# Properties predicted by machine learning for possibly hypothetical materials

ML-r²SCAN+rVV10 run on Hf₀.₅₉Lu₀.₄₁O₀.₇₁₈N₀.₇₁₈ glass (remark: a learned potential made the glass) finished: formation energy = -2.71 eV/atom
ML-r²SCAN+rVV10 run on Si₆₂C₂₉O₉ glass (2.719 g/cc) (remark: a learned potential made the glass) finished: formation energy = -0.15 eV/atom
ML-r²SCAN+rVV10 run on 37Y₂O₃·42.5SiO₂·20.5Al₂O₃ glass (remark: a learned potential made the glass) finished: formation energy = -3.48 eV/atom
ML-r²SCAN+rVV10 run on Hf₀.₅₇Al₀.₄₃O₁.₁₆₉N₀.₄₁₁ glass (remark: a learned potential made the glass) finished: formation energy = -2.97 eV/atom
ML-r²SCAN+rVV10 run on amorphous Ag17Sb83 (remark: a learned potential made the glass) finished: formation energy = 0.14 eV/atom
ML-r²SCAN+rVV10 run on amorphous Si84N16 oxide (remark: a learned potential made the glass) finished: formation energy = -2.79 eV/atom
ML-r²SCAN+rVV10 run on 84.4MgO·15.6La₂O₃ glass (remark: a learned potential made the glass) finished: formation energy = -3.08 eV/atom
ML-r²SCAN+rVV10 run on amorphous Fe66Mg17Al17 oxynitride with 48% N (remark: a learned potential made the glass) finished: formation energy = -1.38 eV/atom
ML-r2SCAN run on glassy Fe₇₆Nb₁₆Ca₈ (remark: a learned potential made the glass) finished: formation energy = 0.19 eV/atom
ML-r²SCAN+rVV10 run on amorphous Ge34In18Te48 (remark: a learned potential made the glass) finished: formation energy = -0.06 eV/atom
ML-r²SCAN+rVV10 run on amorphous Zr66Ta22Si12 oxide (remark: a learned potential made the glass) finished: formation energy = -3.42 eV/atom
ML-r²SCAN+rVV10 run on Hf₀.₅₂Al₀.₂₅Nb₀.₂₃O₁.₂₃₄N₀.₅₀₄ glass (remark: a learned potential made the glass) finished: formation energy = -2.83 eV/atom
ML-r²SCAN+rVV10 run on amorphous Nb26Si14Te60 (remark: a learned potential made the glass) finished: formation energy = -0.24 eV/atom
ML-r²SCAN+rVV10 run on 77B₂O₃·23TiO₂ glass (remark: a learned potential made the glass) finished: formation energy = -2.65 eV/atom
ML-r²SCAN+rVV10 run on amorphous Sn11Te76Se13 (remark: a learned potential made the glass) finished: formation energy = 0.03 eV/atom
ML-r2SCAN run on glassy Fe₄₉Co₃₆Ta₁₅ (remark: a learned potential made the glass) finished: formation energy = 0.08 eV/atom
ML-r²SCAN+rVV10 run on 84.7HfO₂·13.3SiO₂·2Nb₂O₅ glass (remark: a learned potential made the glass) finished: formation energy = -3.58 eV/atom
ML-r²SCAN+rVV10 run on Si₀.₈₂Al₀.₁₈O₀.₉₁₆N₀.₆₆₃ glass (remark: a learned potential made the glass) finished: formation energy = -2.10 eV/atom
ML-r²SCAN+rVV10 run on amorphous Si47Hf29Ti24 oxide (remark: a learned potential made the glass) finished: formation energy = -3.24 eV/atom
ML-r²SCAN+rVV10 run on Hf₀.₄₇Al₀.₄₃In₀.₁O₁.₄₆₄N₀.₁₈₁ glass (remark: a learned potential made the glass) finished: formation energy = -3.12 eV/atom
ML-r²SCAN+rVV10 run on amorphous Si69Mg19Y12 oxynitride with 35% N (remark: a learned potential made the glass) finished: formation energy = -2.38 eV/atom
ML-r²SCAN+rVV10 run on 79.6ZnO·15.7SiO₂·4.7In₂O₃ glass (remark: a learned potential made the glass) finished: formation energy = -1.86 eV/atom
ML-r²SCAN+rVV10 run on amorphous Ga56Hf44 oxide (remark: a learned potential made the glass) finished: formation energy = -2.81 eV/atom
ML-r2SCAN run on amorphous Zr32B46Ta12P10 (remark: a learned potential made the glass) finished: formation energy = -0.59 eV/atom